Estimates, from a fitted model

# ML-estimated ionization energy [eV]; ML-estimated average atomic volume [Å³]
SnCl4 = 8.8, 31.7
CrMgNaTe₃ = 4.9, 26.5
AuCNS = 6.3, 19.48
C₃HgO₇Pb₃S₄ = 6.4, 17.78
BaSr3Zn6Ge2As8 = 4.0, 23.2
TeCl2 = 6.6, 29.7
Sb₂Zn₀.₉Sn₁.₁ = 4.8, 31.1
KI₀.₉₆Cl₀.₀₄ = 6.8, 43.6
Zn0.81Sn1.19N2 = 5.8, 13.54